| formula | theory | remark | result |
|---|---|---|---|
| GaAs1−xSbx (x = 0.4375)/InxGa1−xAs (x = 0.3125) heterojunction, strained to InP (001) | ML-HSE06 + SOC | this method failed a lab check | VBM of GaAs0.5625Sb0.4375 relative to In0.3125Ga0.6875As 0.28 eV |
| CdxMg1−xS (x = 0.1875)/Hg0.25Cd0.25Mg0.5S0.4375Se0.5625 heterojunction, strained to GaSb (001) | ML-HSE06 + SOC | this method failed a lab check | VBM of Cd0.1875Mg0.8125S relative to Hg0.25Cd0.25Mg0.5S0.4375Se0.5625 -0.63 eV |
| Zn0.75Mg0.25S0.625Se0.375/In0.375Al0.625As0.4375P0.5625 on In0.375Al0.625As(001) | ML-HSE06 + SOC | this method failed a lab check | VBM of Zn0.75Mg0.25S0.625Se0.375 relative to In0.375Al0.625As0.4375P0.5625 -0.80 eV |
| GaAs1−xPx (x = 0.4375)/AlP heterojunction, strained to GaAs (001) | ML-HSE06 + SOC | this method failed a lab check | VBM of GaAs0.5625P0.4375 relative to AlP 0.79 eV |
| In0.4375Al0.5625As/Ge0.96875Sn0.03125 on Si0.25Ge0.75(001) | ML-HSE06 + SOC | this method failed a lab check | VBM of In0.4375Al0.5625As relative to Ge0.96875Sn0.03125 -0.82 eV |
| GaAs1−xSbx (x = 0.875)/In0.5Al0.1875Ga0.3125As heterojunction, strained to GaAs (001) | ML-HSE06 + SOC | this method failed a lab check | VBM of GaAs0.125Sb0.875 relative to In0.5Al0.1875Ga0.3125As 0.97 eV |
| InAs1−xPx (x = 0.0625)/AlAs1−xSbx (x = 0.125) heterojunction, strained to GaAs (001) | ML-HSE06 + SOC | this method failed a lab check | VBM of InAs0.9375P0.0625 relative to AlAs0.875Sb0.125 0.57 eV |
| InxAl1−xP (x = 0.5)/CdS1−xSex (x = 0.3125) heterojunction, strained to GaAs (001) | ML-HSE06 + SOC | this method failed a lab check | VBM of In0.5Al0.5P relative to CdS0.6875Se0.3125 0.35 eV |
| Al0.6875Ga0.3125P/Al0.875Ga0.125As0.75Sb0.25 on GaAs0.375P0.625(110) | ML-HSE06 + SOC | this method failed a lab check | VBM of Al0.6875Ga0.3125P relative to Al0.875Ga0.125As0.75Sb0.25 -1.06 eV |
| GaAs0.0625Sb0.9375/GaSb on ZnTe(001) | ML-HSE06 + SOC | this method failed a lab check | VBM of GaAs0.0625Sb0.9375 relative to GaSb -0.04 eV |
| GaAs/Cd0.25Mg0.75S on GaAs(001) | ML-HSE06 + SOC | this method failed a lab check | VBM of GaAs relative to Cd0.25Mg0.75S 2.20 eV |
| ZnxCd1−xTe (x = 0.625)/MgTe heterojunction, strained to CdTe (001) | ML-HSE06 + SOC | this method failed a lab check | VBM of Zn0.625Cd0.375Te relative to MgTe 0.82 eV |
| InxAl1−xSb (x = 0.75)/In0.1875Al0.3125Ga0.5As0.125Sb0.875 heterojunction, strained to In0.75Al0.25Sb (001) | ML-HSE06 + SOC | this method failed a lab check | VBM of In0.75Al0.25Sb relative to In0.1875Al0.3125Ga0.5As0.125Sb0.875 -0.14 eV |
| InAs0.8125P0.1875/AlSb on InP(001) | ML-HSE06 + SOC | this method failed a lab check | VBM of InAs0.8125P0.1875 relative to AlSb -0.42 eV |
| HgxCd1−xS (x = 0.3125)/In0.0625Al0.9375As0.75P0.25 heterojunction, strained to InP (110) | ML-HSE06 + SOC | this method failed a lab check | VBM of Hg0.3125Cd0.6875S relative to In0.0625Al0.9375As0.75P0.25 -0.77 eV |
| In0.25Al0.1875Ga0.5625As/GaAs1−xPx (x = 0.1875) heterojunction, strained to GaAs (110) | ML-HSE06 + SOC | this method failed a lab check | VBM of In0.25Al0.1875Ga0.5625As relative to GaAs0.8125P0.1875 0.09 eV |
| In0.5Al0.25Ga0.25As/MgSe1−xTex (x = 0.125) heterojunction, strained to GaAs (001) | ML-HSE06 + SOC | this method failed a lab check | VBM of In0.5Al0.25Ga0.25As relative to MgSe0.875Te0.125 1.27 eV |
| InxAl1−xAs (x = 0.8125)/InAs1−xPx (x = 0.25) heterojunction, strained to GaSb (110) | ML-HSE06 + SOC | this method failed a lab check | VBM of In0.8125Al0.1875As relative to InAs0.75P0.25 0.02 eV |
| GaP1−xSbx (x = 0.1875)/GaAs heterojunction, strained to In0.625Ga0.375P (001) | ML-HSE06 + SOC | this method failed a lab check | VBM of GaP0.8125Sb0.1875 relative to GaAs 0.02 eV |
| GaSb/Al0.75Ga0.25As0.625P0.375 heterojunction, strained to GaAs (001) | ML-HSE06 + SOC | this method failed a lab check | VBM of GaSb relative to Al0.75Ga0.25As0.625P0.375 1.70 eV |
| In0.9375Ga0.0625As/AlSb on InAs(001) | ML-HSE06 + SOC | this method failed a lab check | VBM of In0.9375Ga0.0625As relative to AlSb -0.22 eV |
| In0.5Ga0.5P/Al0.25Ga0.75As0.5625Sb0.4375 on GaAs(001) | ML-HSE06 + SOC | this method failed a lab check | VBM of In0.5Ga0.5P relative to Al0.25Ga0.75As0.5625Sb0.4375 -0.95 eV |
| InP/MgSe1−xTex (x = 0.0625) heterojunction, strained to InP (001) | ML-HSE06 + SOC | this method failed a lab check | VBM of InP relative to MgSe0.9375Te0.0625 0.99 eV |
| In0.1875Ga0.8125As0.1875P0.8125/Al0.0625Ga0.9375As on AlAs0.55Sb0.45(001) | ML-HSE06 + SOC | this method failed a lab check | VBM of In0.1875Ga0.8125As0.1875P0.8125 relative to Al0.0625Ga0.9375As -0.19 eV |